Learned estimates of DFT results for materials that may not exist (not first-principles results)

1. Ag2Cu(NO3)4 (space group P-1): ML-DFT-HSE06 sub-bandgap reflectance 0.064
2. Ca2Se3O8 (space group P-1): ML-DFT-HSE06 sub-bandgap reflectance 0.07